crystal	symmetry	case	theory	remark	result
amorphous Hf51Al49 oxynitride with 22% N	-	-	ML-DFT (r2SCAN)	a learned potential made the glass	εs 15.6
Sc2Bi4O9	No. 46	-	ML-hybrid DFT (HSE06)	-	high-frequency dielectric constant 5.17
a-Si0.8Al0.2O1.41N0.33	-	-	ML-DFT (r2SCAN)	a learned potential made the glass	εs 5.26
amorphous Se47Sc41Pb12 oxide	-	-	ML-r²SCAN+rVV10	a learned potential made the glass	density ρ 4.62 g/cm^3
rhombohedral calcium cyanamide (01-12) deposited on orthorhombic Cu2HgSiSe4(110)	-	-	ML-r²SCAN+rVV10 with HSE06 band edges	-	valence band offset (CaCN2 relative to Cu2HgSiSe4) -0.98 eV
YHf2VMoC5	No. 59	-	ML-DFT (r2SCAN)	-	predicted E_gap 0.00 eV
CaNbSnP2O9	No. 79	-	ML-PBE0	without LO-TO splitting	maximum zone-center phonon frequency (no LO-TO splitting) 1167 cm^-1
(001) Hf4Ga3AsTe4 surface	No. 11	-	ML-DFT (r2SCAN)	-	surface energy γ 0.08 J/m²
(211) FeRh3 surface	No. 221	-	ML-DFT (r2SCAN)	-	F adsorption energy (r2SCAN) -0.62 eV
Mo3NbPt	No. 11	-	ML-DFT (r2SCAN)	-	predicted E_gap 0.00 eV
(101) Sr2BeSn2O7 surface	No. 136	-	ML-DFT (r2SCAN)	-	ionization potential 5.40 eV
CaHfN2	No. 141	-	ML-DFT (r2SCAN)	-	hole mass 0.49 mₑ
Y2Au/Ga2AsSb(001) interface	-	-	ML-r²SCAN with HSE06 band edges	this method failed a lab check	Schottky barrier height for electrons -0.22 eV
Er2Pt2O7	No. 29	evaluated at temperature T = 300 K	ML-DFT (r2SCAN)	-	isotopically pure lattice thermal conductivity 9.8 W m⁻¹ K⁻¹
Fe83B9Ta8 metallic glass	-	-	ML-DFT (r2SCAN)	a learned potential made the glass	formation energy per atom 0.10 eV atom⁻¹
Rb6Ba6TlFeO11	No. 12	-	ML-DFT (r2SCAN)	-	direction-averaged phonon thermal conductivity of the isotopically pure crystal at 300 K from the Boltzmann transport equation with r2SCAN 0.96 W m⁻¹ K⁻¹
NaLi2MgTlPbO5	No. 2	-	ML-DFT (r2SCAN)	-	CBM effective mass 0.75 mₑ
cobalt aluminide (110)/thorium dioxide (111)	-	-	ML-r²SCAN+rVV10 with HSE06 band edges	-	Schottky barrier height for electrons 2.44 eV
amorphous Al41B29Li18Si12 oxide	-	-	ML-r²SCAN+rVV10	a learned potential made the glass	elastic modulus 80 GPa
cobalt(0001)/Zr-terminated strontium zirconate (101)	-	-	ML-r²SCAN+rVV10 with HSE06 band edges	-	Schottky barrier height for electrons 2.15 eV
Ti2Zn2Pd3Rh	No. 57	-	ML-DFT (r2SCAN)	-	rigidity modulus 51 GPa
Hf5Sn3N	P63/mcm	-	ML-DFT (r2SCAN)	-	ρ(300 K) 77 μΩ cm
Bi2WO6	Cmce	-	ML-hybrid DFT (HSE06)	-	high-frequency dielectric constant 6.06
RbCo3As3S12	Fmmm	-	ML-hybrid DFT (HSE06)	-	predicted E_gap 0.07 eV
cubic mercuric fluoride (100) contacted by hexagonal molybdenum monocarbide (11-20)	-	-	ML-r²SCAN+rVV10 with HSE06 band edges	this method failed a lab check	Schottky barrier height for electrons -0.04 eV
amorphous SiO2/HfO2 with an oxide layer of 75% Sr and 25% Gd	-	-	ML-DFT (r2SCAN)	a learned potential made the glass; this method failed a lab check; the HfO2 is largely crystalline	Vth shift -1.007 V
Ag host with H solute at T = 600 K	-	-	ML-DFT (r2SCAN)	-	Gibbs energy of GB segregation 0.00 eV
orthorhombic strontium hydride (011) deposited on tetragonal yttrium orthovanadate (100)	-	-	ML-r²SCAN+rVV10 with HSE06 band edges	-	valence band offset (SrH2 relative to YVO4) 2.36 eV
Pt host with Bi solute at T = 450 K	-	-	ML-DFT (r2SCAN)	-	Gibbs energy of GB segregation -0.74 eV
(10-10) Sr9Ca3N2 surface	No. 164	-	ML-DFT (r2SCAN)	-	surface energy γ 0.40 J/m²
VTeO4Br	No. 2	-	ML-r²SCAN+rVV10	-	predicted E_gap 1.69 eV
Ni3MoO6	No. 148	-	ML-r²SCAN+U	-	hole mass 4.1 mₑ